# Learned estimates of DFT results for known or invented materials (not simulated directly)

When O6 Sc2 Sn1 Ti1 [#193] is calculated with ML-r2SCAN+rVV10, the formation enthalpy is -3.10 eV per atom. When amorphous Si58Ge7S35 is calculated with an ML model of a learned potential, the density is 2.73 g/cm^3. When the (0001) surface of Na6Mn3Cl14 [P3] (from the bulk band edges) is calculated with ML-hybrid DFT (HSE06), the ionization potential (IP) is 7.62 eV. When a (100)-oriented surface of Al2 La2 Y3 [#12] is calculated with ML-DFT (r2SCAN), the work function φ is 2.81 eV. We ran ML-r2SCAN+rVV10 on a (001)-oriented surface of In1 S1 Sb1 [#14] and found that its ionization potential (IP) is 5.35 eV. We ran ML-r2SCAN+D3 on a-Si10Sb14Te37S39 (remark: a learned potential made the glass) and found that its energy of formation (E_form) is -0.19 eV per atom. We ran ML-r2SCAN+rVV10 on Co1 Sn3 Te1 [#4] and found that its formation enthalpy is -0.04 eV per atom. When the (331) surface of Ra2GdSbO6 [Fm-3m] is calculated with ML-DFT (r2SCAN), the surface formation energy is 1.33 J m⁻². We ran ML-hybrid DFT (HSE06) on Cu1 Ga4 In5 N10 [#6] and found that its ion-clamped dielectric constant is 7.15. We ran ML-hybrid DFT (HSE06) on Sc3 Se5 Tl1 [#62] and found that its predicted E_g is 1.88 eV. We ran ML-DFT (r2SCAN) on amorphous SiO2/HfO2 with an oxide layer of 50% Ge and 50% Li, at 3.6×10¹⁴ cations/cm² (remark: a learned potential made the glass; this method failed a lab check; the HfO2 is largely crystalline) and found that its threshold voltage shift ΔV_th is -0.546 V. We ran ML-DFT (r2SCAN) on a (100)-oriented surface of half-Heusler CePdBi and found that its work function φ is 3.37 eV. When C9H15NOS [P-1] is calculated with ML-r2SCAN, with HSE06's ε∞, the ε_s is 3.66. When La3AlC [P1] is calculated with ML-DFT (r2SCAN), the electrical resistivity at 300 K is 227 uOhm cm. When W vacancy hopping in V1 W7 [#229] (path: the easiest) is calculated with ML-r2SCAN on a learned potential's paths, the activation barrier for hopping is 2.26 eV. When amorphous 40Ta2O5·25.5Bi2O3·16.4La2O3·18.2TiO2 is calculated with ML-DFT (r2SCAN) (remark: a learned potential made the glass), the ε(0) is 23.7.